{"formula": "amorphous Ta0.76Ca0.24O1.303N0.558", "xc": "ML-r2SCAN with HSE06's shift", "remark": "a learned potential made the glass; this method failed a lab check", "predicted Tauc-plot optical bandgap [eV]": 3.59}
{"formula": "amorphous Ge8Sb50S42 (at.%)", "xc": "ML-r2SCAN with HSE06's shift", "remark": "a learned potential made the glass; this method failed a lab check", "predicted Tauc-plot optical bandgap [eV]": 0.69}